None of the values below was calculated or measured; each is a machine-learned estimate of what the named method would yield. Some random noise has been added.

Question: For the vacancy–N complex (V_Ge–N_Ge) in zinc-blende Si0.5Ge0.5 (ordered alloy), what is the association energy for neutral defects (energy cost of separating the pair) in estimated HSE06 hybrid DFT? Answer: 2.08 eV.
The estimated r2SCAN meta-GGA prediction for the interface segregation energy of the B_i defect at an interface site in the Ir/Si(111) stack (remark: an idealized interface) is -3.9 eV.
Entry for Sr<sub>Ge</sub>–In<sub>Si</sub> in zincblende Si<sub>0.5</sub>Ge<sub>0.5</sub> (F-43m, alloy in an ordered configuration): estimated HSE06 hybrid DFT binding energy (positive if they attract) (between neutral defects) = 0.9 eV.
Estimated HSE06 hybrid DFT predicts the binding energy for 1L WS2 containing one B atom in place of a host W atom and the V_S defect as nearest neighbours (remark: all defects neutral) to be 1.5 eV.
Our estimated HSE06 hybrid DFT estimate of the binding energy (positive if they attract) (between neutral defects) for a nearest-neighbor Ru_Si–B_Ge pair in zinc-blende SiGe (F-43m, #216, atomically ordered alloy) is about 0.2 eV.
What does estimated r2SCAN meta-GGA give for the segregation energy (minimum dopant energy over interface sites minus its energy within the semiconductor) of a single Zn interstitial at the interface of CaGe2 (CaSi2 type) on Si(111) (remark: an idealized interface)? -0.6 eV.
For the relaxed work of separation (impurity left on the energetically preferred surface) of an interface holding Cl impurities at 7.5e14 cm⁻² between Tl(0001) and OsB2(110) (remark: this method has passed no lab check, and failed one on pairs that react), estimated r2SCAN+rVV10 yields 0.5 J/m^2.
Modelling the molybdenum–boron complex (Mo_In–Bᵢ) in CuAu-I ordered In₀.₅Ga₀.₅As (an ordered alloy) with estimated HSE06 hybrid DFT, one finds that the pairing energy (energy released on pairing) for neutral defects is 1.3 eV.
Turning to the Mo_i defect at the Ti2Cu3 (relaxed from COD 1525232)/Si(110) interface (remark: an idealized interface), the estimated r2SCAN meta-GGA bulk-to-interface transfer energy (dopant energy at the best interface site minus that in the semiconductor) amounts to -2.30 eV.
For a system consisting of Sr on Al's site next to interstitial Ag in zinc-blende AlAs (F-43m), the estimated HSE06 hybrid DFT binding energy of the complex (neutral defects, positive = bound) is 2.7 eV.
